formula  theory  remark  mass per unit volume [g/cc]
amorphous Hf62Y28Si10 oxynitride with 16% N  ML-r2SCAN+rVV10  a learned potential made the glass  7.8
a-Ga₀.₃₇Se₀.₃₆S₀.₂₂Ge₀.₀₅  ML-r2SCAN+rVV10  a learned potential made the glass  4.3
a-In₀.₄₈Sn₀.₃₆Hf₀.₁₆O₁.₇₆  ML-r2SCAN+rVV10  a learned potential made the glass  7.2
a-Te₀.₅₃Ag₀.₂₆Si₀.₂₁  ML-r2SCAN+rVV10  a learned potential made the glass  5.9
a-Se₀.₇₃Sb₀.₂₃As₀.₀₄  ML-r2SCAN+rVV10  a learned potential made the glass  4.9
a-Hf₀.₅₁Se₀.₂₆La₀.₂₃  ML-r2SCAN+rVV10  a learned potential made the glass  9.9
amorphous Si65P22Sr13 oxide  ML-r2SCAN+rVV10  a learned potential made the glass  2.6
amorphous Sb36As57Si7  ML-r2SCAN+rVV10  a learned potential made the glass  5.3
amorphous Co65P22Ti13  ML-r2SCAN  a learned potential made the glass  7.4
a-Ge₀.₈₅Ta₀.₁₅Ox  ML-r2SCAN+rVV10  a learned potential made the glass  4.3
a-Zn₀.₉₃Hf₀.₀₇Ox  ML-r2SCAN+rVV10  a learned potential made the glass  6.0
a-Sn₀.₃₅Zn₀.₃₄Ga₀.₂Ge₀.₁₁O₁.₅₆  ML-r2SCAN+rVV10  a learned potential made the glass  5.8
amorphous Nb72Sc28 oxide  ML-r2SCAN+rVV10  a learned potential made the glass  4.3
a-HfZrSiTiOx (Hf:Zr:Si:Ti = 80:10:6:4)  ML-r2SCAN+rVV10  a learned potential made the glass  8.5
amorphous Al41Y29Si27B3 oxide  ML-r2SCAN+rVV10  a learned potential made the glass  3.6
amorphous Fe90Ta10 oxide  ML-r2SCAN+rVV10  a learned potential made the glass  5.7
a-Si₀.₄₆Mg₀.₃₉Li₀.₁₅O₁.₃₈  ML-r2SCAN+rVV10  a learned potential made the glass  2.6
amorphous Ta48Se45Te7  ML-r2SCAN+rVV10  a learned potential made the glass  9.9
a-SiTiOx (Si:Ti = 81:19)  ML-r2SCAN+rVV10  a learned potential made the glass  2.4
amorphous silicon barium oxynitride (Si₀.₇₆Ba₀.₂₄O₁.₀₃₂N₀.₄₈₆)  ML-r2SCAN+rVV10  a learned potential made the glass  3.5
amorphous Ge94Zr6 oxide  ML-r2SCAN+rVV10  a learned potential made the glass  3.7
amorphous Nb79Ti12Ta9 oxide  ML-r2SCAN+rVV10  a learned potential made the glass  4.4
a-Zr₀.₆₆Mg₀.₃₄O₁.₆₆  ML-r2SCAN+rVV10  a learned potential made the glass  4.9
a-Te₀.₃₈Ge₀.₂₆As₀.₂₂Se₀.₁₄  ML-r2SCAN+rVV10  a learned potential made the glass  5.1
amorphous Si67Mg21Ni12 oxide  ML-r2SCAN+rVV10  a learned potential made the glass  2.7
a-Al₀.₆₂Ta₀.₃₈O₁.₈₈  ML-r2SCAN+rVV10  a learned potential made the glass  5.5
a-Al₀.₄₃Sn₀.₃₉Zn₀.₁₈O₁.₆  ML-r2SCAN+rVV10  a learned potential made the glass  5.2
amorphous hafnium strontium silicon oxynitride (Hf₀.₈₇Sr₀.₁Si₀.₀₃O₁.₃₁₂N₀.₃₉₂)  ML-r2SCAN+rVV10  a learned potential made the glass  9.0
a-Hf₀.₅₇Al₀.₃Zr₀.₁₃O₁.₈₅  ML-r2SCAN+rVV10  a learned potential made the glass  7.5
a-As₀.₄₅Se₀.₃₆Al₀.₁₉  ML-r2SCAN+rVV10  a learned potential made the glass  4.3
a-Sr₀.₅₈Nb₀.₃₆Hf₀.₀₆O₁.₆  ML-r2SCAN+rVV10  a learned potential made the glass  4.8
Ni₀.₅₁Mg₀.₄₉ metallic glass  ML-r2SCAN  a learned potential made the glass  4.7